ML-r²SCAN+rVV10 with HSE06 band edges gives a vacant sulfur site in SmCuTeS [Pbca] (at the chemical potential limit most favorable to the defect) (remark: further charges may be stable) a defect formation enthalpy with the Fermi energy at midgap of 2.48 eV.

ML-r²SCAN gives La7YIn8N16 [P-1] a bulk elastic modulus of 127 GPa.

ML-r²SCAN predicts that Sr<sub>2</sub>ScP<sub>4</sub>Rh<sub>7</sub> [P2<sub>1</sub>/c] (remark: without LO-TO splitting) has a highest phonon wavenumber at q = 0 (without LO–TO splitting) of 409 cm-1.

ML-r²SCAN+rVV10 gives a neutral vacant bismuth site in Ba<sub>2</sub>BiInTe<sub>5</sub> [Cmc2<sub>1</sub>] (Bi-rich) an E<sub>f</sub> of 2.61 eV.